| Crystal | Symmetry | Case | Method | Remark | Result |
|---|---|---|---|---|---|
| Sc-Ru compound Sc8Ru | R-3 | (10-11) face | ML-r²SCAN+rVV10 | - | work function φ 3.3 eV |
| Ge16PF31 | P1 | - | ML-HSE06 | - | high-frequency dielectric constant 2.9 |
| strontium magnesium antimonide (Sr2MgSb2) | Cmc21 | - | ML-HSEsol | - | εs 14 |
| amorphous Zr51Fe28Ta14Lu7 oxide | - | - | ML-r²SCAN+rVV10 | a learned potential made the glass | mass density 6.2 g/cc |
| Cu3VS4(110) (P-43m)/RbDyO2(10-14) (R-3m) heterojunction | - | - | ML-r²SCAN+rVV10 with HSE06 band edges | 4f levels left out | VBM of Cu3VS4 relative to RbDyO2 1.0 eV |
| junction between In0.1875Al0.8125As0.1875Sb0.8125 and InAs0.875Sb0.125, coherently strained to (001)-oriented GaAs | - | - | ML-HSE06 + SOC | this method failed a lab check | VBM of In0.1875Al0.8125As0.1875Sb0.8125 relative to InAs0.875Sb0.125 0.2 eV |
| Cr2AlC(0001) (P63/mmc)/AlSb(111)B (F-43m) stack, lattice match 2 | - | - | ML-r²SCAN+rVV10 with HSE06 band edges | this method failed a lab check | n-type Schottky barrier height 1.1 eV |
| a-Si0.52P0.48O1.63N0.41 | - | - | ML-r2SCAN | a learned potential made the glass | static k value 4.8 |
| junction between MgSe and Zn0.5Cd0.5S0.125Se0.125Te0.75, coherently strained to (001)-oriented ZnTe | - | - | ML-HSE06 + SOC | this method failed a lab check | VBM of MgSe relative to Zn0.5Cd0.5S0.125Se0.125Te0.75 -1.5 eV |
| Er5Ga3/ZnS(001) | - | - | ML-r²SCAN with HSE06 band edges | this method failed a lab check; 4f levels left out | n-type Schottky barrier height 0.7 eV |
| Cs3AsCl6 | P21/c | - | ML-r²SCAN and r²SCAN+rVV10 | - | εs 8 |
| TiW(100) (Fd-3m) [bcc (100)]/Bi2GeO5(100) (Cmc21) stack | - | - | ML-r²SCAN+rVV10 with HSE06 band edges | this method failed a lab check | n-type Schottky barrier height 0.9 eV |
| Nb3Sb/GaSb(110) | - | - | ML-r²SCAN with HSE06 band edges | this method failed a lab check | n-type Schottky barrier height 0.4 eV |
| calcium tin sulfide (CaSn2S3) | I4/mmm | temperature: 300 | ML-r2SCAN | - | isotropic average of the lattice thermal conductivity tensor at 300 K without isotopic disorder (phonon Boltzmann equation, r2SCAN meta-GGA) 1.9 W/m·K |
| titanium selenide (TiSe) | P21/m | (1 0 -2) face | ML-rev-vdW-DF2 | - | work function φ 3.9 eV |
| junction between Al0.1875Ga0.8125As0.75P0.25 and GaAs, coherently strained to (001)-oriented GaAs | - | - | ML-HSE06 + SOC | this method failed a lab check | CBM of GaAs relative to Al0.1875Ga0.8125As0.75P0.25 -0.2 eV |